{"formula": "amorphous Fe66Nb27Si7", "xc": "ML-DFT (r2SCAN)", "remark": "a learned potential made the glass", "formation energy [eV/atom]": 0.06}
{"formula": "amorphous Sr54Te21S25 (at.%)", "xc": "ML-r2SCAN+rVV10", "remark": "a learned potential made the glass", "formation energy [eV/atom]": -1.63}